Rough figures, taken from calculations and perturbed at random

* bixbyite Sc2O3, complex of substitutional fluorine on the oxygen sublattice and nitrogen in place of one oxygen atom: approximate HSE06 energy of the +1/0 transition above the valence band top 1.91 eV
* InGaZnO4 [P2/m], interstitial F with substitutional Hf on the In site as its nearest neighbour, an ordered alloy: approximate HSE06 (remark: the host may rearrange around Hf_In–F_i(+1); Hf_In–F_i can rearrange into a lower defect) transition level above valence band (+1/0) 1.21 eV
* HfZrO4 [Pc], Ga_Hf substitution paired with a vacant O site, an ordered alloy: approximate HSE06 +1/-1 charge-state transition energy above the VBM 3.57 eV
* monoclinic Ga2O3, S at a site normally held by O and the V_O defect on neighbouring sites: approximate HSE06 (remark: S_O–v_O(+6) may not be converged; the host may rearrange around S_O–v_O(+6)) energy of the +6/+4 transition above the valence band top 0.73 eV
* A-type La2O3, O_i defect with Zr substituting for La as its nearest neighbour: approximate HSE06 (remark: the host may rearrange around Zr_La–O_i(-3)) -1/-3 charge-state transition energy above the VBM 6.08 eV
* rutile SnO2 [P42/mnm], substitutional Al on the Sn site paired with Ga substituting for Sn at nearest-neighbour distance: approximate HSE06 ε(-1/-2) above the valence band maximum 1.95 eV
* silicon, C_Si-C_Si pair: approximate HSE06 thermodynamic charge transition level (-1/-2) from the valence band 0.82 eV
* zinc-blende SiGe, P_Ge-H_i pair, an ordered alloy: approximate HSE06 (remark: at or just beyond a band edge in HSE06) E(+2/0) − E_VBM 0.11 eV
* α-Al2O3 [R-3c], nearest-neighbour configuration of the Ti-on-Al substitution and C substituting for O: approximate HSE06 (remark: C_O–Ti_Al(+4) may not be converged) transition level for +4/+3 relative to the VBM 1.22 eV
* baddeleyite-type HfO2, Mg on the Hf site next to an extra, interstitial Li atom: approximate HSE06 (remark: the host may rearrange around Mg_Hf–Li_i(+1)) transition level above valence band (+1/-1) 0.83 eV
* 4H-SiC [P63mc], O interstitial beside an O atom at an interstitial site: approximate HSE06 (remark: O_i–O_i(+2) can rearrange into a lower defect) transition level for +2/0 relative to the VBM 0.86 eV
* monoclinic ZrO2 [P21/c], complex of a Ga atom occupying a Zr site and Ta substituting for Zr: approximate HSE06 (remark: the host may rearrange around Ga_Zr–Ta_Zr(+2)) thermodynamic +2/+1 level above the valence band 0.17 eV
* HfSiO4 [I41/amd], complex of substitutional F on the O sublattice and N in place of one O atom: approximate HSE06 +2/+1 charge-state transition energy above the VBM 1.1 eV
* zinc-blende AlAs, complex of one Be atom in place of a host Al atom and an interstitial H atom at nearest-neighbour separation: approximate HSE06 (remark: Be_Al–H_i(-2) is lower with its parts further apart) 0/-2 level relative to the VBM 1.85 eV
* low quartz (SiO2), Ge on the Si site next to a F interstitial: approximate HSE06 (remark: Ge_Si–F_i(+1) can rearrange into a lower defect; Ge_Si–F_i can rearrange into a lower defect) (+1/0) level measured from the valence band maximum 1.3 eV
* wurtzite BeO, B on Be's site next to Li on Be's site: approximate HSE06 (remark: some electrons of B_Be–Li_Be(-4) may be the host's own; B_Be–Li_Be(-4) may not be converged) ε(-2/-4) referenced to the valence band edge 8.78 eV